# Learned estimates of DFT results

According to ML-r2SCAN+rVV10, Sb$_{12}$Te$_{11}$Ir$_6$Ru$_4$Pt$_2$ (I$\bar{4}$2m, No. 121) has an ε$_2$ at 1.5 eV excluding the intraband (Drude) term of 12.
At the ML-r2SCAN level, La$_2$HgC$_2$ (lanthanum mercury carbide) (C2/c, No. 15) shows a Pugh's ductility index (B/G) of 2.5.
According to ML-r2SCAN, intermetallic Hf$_5$ZnIn$_2$ (Pmma, No. 51) has an elastic stiffness constant C$_{44}$ of 66 GPa.
According to ML-r2SCAN, intermetallic Y$_2$NiRuZn (Imm2, No. 44) has a largest principal plasma frequency of 4.5 eV.